Task: estimate the ML model of the study of a defect (r2SCAN+rVV10, against HSE06's band edges) result for strontium on the cesium site in cesium copper plutonium sulfide (CsCuPu$_2$S$_4$) [No. 63] (remark: further charges may be stable).
Answer: defect's formation energy in mid-gap, under the growth that favours it 0.80 eV

Task: estimate the ML-r2SCAN+rVV10 with HSE06 band edges result for gallium on the magnesium site in magnesium aluminum selenide (Mg$_2$Al$_2$Se$_5$) [No. 164] (growth conditions giving the lowest defect formation energy) (remark: further charges may be stable).
Answer: formation energy with Fermi level in mid gap 0.22 eV

Task: estimate the ML-r2SCAN with HSE06 band edges result for gallium on the germanium site in ordered Ge$_{0.25}$Si$_{0.75}$ [No. 115] (growth conditions giving the lowest defect formation energy) (remark: further charges may be stable).
Answer: formation energy with Fermi level in mid gap 0.40 eV

Task: estimate the ML-r2SCAN with HSE06 band edges result for Ti on Al's site in AlP [F-43m] (in the growth that favours it most) (remark: further charges may be stable).
Answer: formation energy with Fermi level in mid gap 1.81 eV

Task: estimate the ML-r2SCAN with HSE06 band edges result for thulium on the hafnium site in hafnium titanium oxide (Hf$_2$TiO$_5$) [No. 2] (growth conditions giving the lowest defect formation energy) (remark: further charges may be stable).
Answer: formation energy with Fermi level in mid gap 0.02 eV

Q: What does an ML model of the study of a defect (r2SCAN, against HSE06's band edges) give for interstitial F in CuCo3Sn2S8 [Imm2] (remark: further charges may be stable)?
A: The defect's formation energy in mid-gap, under the growth that favours it is 1.47 eV.

Task: estimate the ML-r2SCAN with HSE06 band edges result for fluorine on the oxygen site in Sc$_7$Cu$_7$SnS$_2$O$_{14}$ [No. 15] (growth conditions giving the lowest defect formation energy) (remark: further charges may be stable).
Answer: formation energy with Fermi level in mid gap 1.42 eV

Q: What does ML-r2SCAN with HSE06 band edges give for a vacancy on the germanium sublattice in Y$_3$CuGeS$_7$ [No. 173] (growth conditions giving the lowest defect formation energy) (remark: further charges may be stable)?
A: The formation energy with Fermi level in mid gap is 2.79 eV.

Q: What does ML-r2SCAN with HSE06 band edges give for magnesium on the yttrium site in yttrium sesquioxide (Y$_2$O$_3$) [No. 164] (growth conditions giving the lowest defect formation energy) (remark: further charges may be stable)?
A: The formation energy with Fermi level in mid gap is -0.01 eV.

Q: What does ML-r2SCAN with HSE06 band edges give for carbon on the antimony site in double perovskite Ba$_2$TmSbO$_6$ (growth conditions giving the lowest defect formation energy) (remark: further charges may be stable)?
A: The formation energy with Fermi level in mid gap is 2.70 eV.

Q: What does ML-r2SCAN with HSE06 band edges give for praseodymium on the calcium site in monoclinic monocalcium gallate (growth conditions giving the lowest defect formation energy) (remark: further charges may be stable)?
A: The formation energy with Fermi level in mid gap is -1.06 eV.

Task: estimate the ML-r2SCAN+rVV10 with HSE06 band edges result for selenium on the sulfur site in barium bismuth aluminum sulfide (Ba$_2$BiAlS$_5$) [No. 36] (growth conditions giving the lowest defect formation energy) (remark: further charges may be stable).
Answer: formation energy with Fermi level in mid gap 0.21 eV

Task: estimate the ML-r2SCAN with HSE06 band edges result for aluminum on the silicon site in Cu$_2$CdSiSe$_2$S$_2$ [No. 5] (growth conditions giving the lowest defect formation energy) (remark: further charges may be stable).
Answer: formation energy with Fermi level in mid gap 0.36 eV

Task: estimate the ML-r2SCAN with HSE06 band edges result for C on O's site in BaAl4O7 [Pmn21] (in the growth that favours it most) (remark: further charges may be stable).
Answer: formation energy with Fermi level in mid gap 3.54 eV

Q: What does ML-r2SCAN+rVV10 with HSE06 band edges give for zirconium on the scandium site in barium silver scandium selenide (BaAgScSe$_3$) [No. 11] (growth conditions giving the lowest defect formation energy) (remark: further charges may be stable)?
A: The formation energy with Fermi level in mid gap is 0.43 eV.

Task: estimate the ML-r2SCAN+rVV10 with HSE06 band edges result for Cu on Hg's site in Hg2CdSe3 [Cc] (in the growth that favours it most) (remark: further charges may be stable).
Answer: formation energy with Fermi level in mid gap 0.41 eV

Q: What does ML-r2SCAN with HSE06 band edges give for an interstitial hydrogen atom in ordered Ge$_{0.25}$Si$_{0.75}$O$_2$ [No. 154] (growth conditions giving the lowest defect formation energy) (remark: further charges may be stable)?
A: The formation energy with Fermi level in mid gap is 1.28 eV.

Task: estimate the ML-r2SCAN with HSE06 band edges result for a native nitrogen interstitial in zinc zirconium nitride (ZnZrN$_2$) [No. 129] (growth conditions giving the lowest defect formation energy) (remark: further charges may be stable).
Answer: formation energy with Fermi level in mid gap 3.14 eV

Task: estimate the ML-r2SCAN+rVV10 with HSE06 band edges result for O on Se's site in HgZnSe2 [Pna21] (in the growth that favours it most) (remark: further charges may be stable).
Answer: formation energy with Fermi level in mid gap 0.96 eV

Task: estimate the ML model of the study of a defect (r2SCAN, against HSE06's band edges) result for an interstitial hydrogen atom in YCu$_2$ScS$_2$Se$_2$ [No. 156] (remark: further charges may be stable).
Answer: defect's formation energy in mid-gap, under the growth that favours it 1.78 eV

Q: What does an ML model of the study of a defect (r2SCAN+rVV10, against HSE06's band edges) give for interstitial H in GeAsSe [Pnna] (remark: further charges may be stable)?
A: The defect's formation energy in mid-gap, under the growth that favours it is 1.41 eV.

Q: What does ML-r2SCAN with HSE06 band edges give for potassium on the barium site in barium difluoride (BaF$_2$) [No. 225] (growth conditions giving the lowest defect formation energy) (remark: further charges may be stable)?
A: The formation energy with Fermi level in mid gap is -1.50 eV.

Task: estimate the ML-r2SCAN with HSE06 band edges result for strontium on the aluminum site in ordered Ga$_{0.25}$Al$_{0.75}$P [No. 215] (growth conditions giving the lowest defect formation energy) (remark: further charges may be stable).
Answer: formation energy with Fermi level in mid gap 3.03 eV

Task: estimate the ML-r2SCAN with HSE06 band edges result for an interstitial hydrogen atom in strontium carbodiimide (SrCN$_2$) [No. 166] (growth conditions giving the lowest defect formation energy) (remark: further charges may be stable).
Answer: formation energy with Fermi level in mid gap 1.81 eV